Properties predicted by machine learning (not first-principles results)

With ML-r2SCAN+rVV10 with HSE06 band edges, we obtain for Fm-3m MgO(100) on I4/mmm Rb2CaH4(001) a valence offset (film less substrate) of -0.31 eV.
Calculations on trigonal SiO2(01-11) on tetragonal Ba2PbO4(001) with ML-r2SCAN+rVV10 with HSE06 band edges yield a valence offset (film less substrate) of -1.69 eV.
With ML-r2SCAN+rVV10 with HSE06 band edges, we obtain for Fm-3m NaBr(100) on C2/c SrAl4O7(110) a valence offset (film less substrate) of 0.07 eV.
Calculations on Fm-3m NaCl(110) on I41/a BaAu2O4(112) with ML-r2SCAN+rVV10 with HSE06 band edges yield a valence offset (film less substrate) of -1.55 eV.
With ML-r2SCAN+rVV10 with HSE06 band edges, we obtain for hexagonal InGaO3(0001) on tetragonal InGaAs2(112) [zincblende (110)] a valence offset (film less substrate) of -3.17 eV.
With ML-r2SCAN+rVV10 with HSE06 band edges, we obtain for trigonal MgCl2(0001) on PuBr3-type DyCl3(010) (remark: 4f levels left out) a valence offset (film less substrate) of -0.59 eV.
With ML-r2SCAN+rVV10 with HSE06 band edges, we obtain for hexagonal InGaO3(11-20) on orthorhombic SrZrO3(010) a valence offset (film less substrate) of 0.02 eV.
With ML-r2SCAN+rVV10 with HSE06 band edges, we obtain for cubic Na2S(111) on orthorhombic SrZrO3(010), coincidence cell 2 a valence offset (film less substrate) of 1.08 eV.
With ML-r2SCAN+rVV10 with HSE06 band edges, we obtain for skutterudite IrAs3(100) on tetragonal SnO(001) a valence offset (film less substrate) of 0.66 eV.
With ML-r2SCAN+rVV10 with HSE06 band edges, we obtain for orthorhombic In4Se3(010) on tetragonal LaOF(001) a valence offset (film less substrate) of 2.70 eV.
Calculations on hexagonal MoSe2(0001) on tetragonal NaMgAs(001) with ML-r2SCAN+rVV10 with HSE06 band edges yield a valence offset (film less substrate) of -0.98 eV.
With ML-r2SCAN+rVV10 with HSE06 band edges, we obtain for tetragonal SnF4(001) on chalcopyrite CaGeN2(001) a valence offset (film less substrate) of -4.31 eV.